ML-r2SCAN+U predicts that BaPd2CrF8 (P-1) has a CBM effective mass of 3.2 mₑ.

ML-r2SCAN predicts that monoclinic Ca3Y2O5F2 (C2/m, monoclinic) has a CBM effective mass of 0.70 mₑ.

ML-r2SCAN gives Ba2PoF8 (Imm2) a CBM effective mass of 2.72 mₑ.

ML-r2SCAN predicts that Fr2SeF6 (P-3m1) has a CBM effective mass of 2.27 mₑ.

ML-r2SCAN predicts that Pb3Cu2O4Cl2 (I4/mmm) has a CBM effective mass of 1.01 mₑ.

ML-r2SCAN predicts that orthorhombic CaIn2S4 (Cmcm, orthorhombic) has a CBM effective mass of 0.30 mₑ.

ML-r2SCAN+rVV10 gives Pb2CdO2ICl (P21) a CBM effective mass of 0.67 mₑ.

ML-r2SCAN+rVV10 predicts that monoclinic PbInF7 (C2/m, monoclinic) has a CBM effective mass of 0.60 mₑ.

ML-r2SCAN gives tetragonal CaAu2F8 (I422, tetragonal) a CBM effective mass of 2.59 mₑ.

ML-r2SCAN+rVV10 predicts that monoclinic HoNbC4Se12 (P21/m, monoclinic) has a CBM effective mass of 1.35 mₑ.

ML-r2SCAN+U predicts that orthorhombic Mn2FeTaO6 (Cmc21, orthorhombic) has a CBM effective mass of 11.0 mₑ.

ML-r2SCAN gives tetragonal Ba3Gd2O5I2 (I4/mmm, tetragonal) a CBM effective mass of 0.80 mₑ.

ML-r2SCAN+U gives monoclinic Sr2CrHfO6 (C2/m, monoclinic) a CBM effective mass of 1.03 mₑ.

ML-r2SCAN gives trigonal CaSnPuO6 (P-31c, trigonal) a CBM effective mass of 15.4 mₑ.

ML-r2SCAN+rVV10 predicts that monoclinic Li2Ga2Te3Se (C2, monoclinic) has a CBM effective mass of 0.41 mₑ.

ML-r2SCAN+U+rVV10 gives CsKCoBr4 (P1) a CBM effective mass of 37 mₑ.

ML-r2SCAN gives tetragonal HoOF (P4/nmm, tetragonal) a CBM effective mass of 0.60 mₑ.

ML-r2SCAN+rVV10 predicts that C4H4CdN10 (Pbcn) has a CBM effective mass of 4.4 mₑ.

ML-r2SCAN+rVV10 predicts that monoclinic CsK6In2Ga3Br12 (P21, monoclinic) has a CBM effective mass of 1.08 mₑ.

ML-r2SCAN gives monoclinic BeGeAsP (Cc, monoclinic) a CBM effective mass of 0.37 mₑ.

ML-r2SCAN+rVV10 predicts that monoclinic N2Li8Co3O10S2 (Cm, monoclinic) has a CBM effective mass of 11.3 mₑ.

ML-r2SCAN+U+rVV10 gives TlCoInCl6 (C2) a CBM effective mass of 21.7 mₑ.

ML-r2SCAN predicts that hexagonal Sr3PbO (P63/mmc, hexagonal) has a CBM effective mass of 0.130 mₑ.

ML-r2SCAN+rVV10 gives triclinic C16H11CdIN2O (P-1, triclinic) a CBM effective mass of 6.2 mₑ.

ML-r2SCAN gives Gd2Ti2O5Se2 (I4/mmm) a CBM effective mass of 0.94 mₑ.

ML-r2SCAN+rVV10 gives monoclinic HgCdAs4O12 (C2/m, monoclinic) a CBM effective mass of 0.31 mₑ.

ML-r2SCAN+rVV10 predicts that triclinic NaCl2 (P-1, triclinic) has a CBM effective mass of 2.30 mₑ.

ML-r2SCAN predicts that monoclinic Ba5In3HfTa3O18 (P2/m, monoclinic) has a CBM effective mass of 1.48 mₑ.

ML-r2SCAN+rVV10 gives orthorhombic C5H9EuN2O8 (C2221, orthorhombic) a CBM effective mass of 32 mₑ.

ML-r2SCAN gives orthorhombic Sr4AlVO8 (Cmmm, orthorhombic) a CBM effective mass of 2.13 mₑ.

ML-r2SCAN+rVV10 gives tetragonal Li3AlAs2 (I-42d, tetragonal) a CBM effective mass of 0.38 mₑ.

ML-r2SCAN+U predicts that orthorhombic MgNi2WO6 (Imma, orthorhombic) has a CBM effective mass of 2.70 mₑ.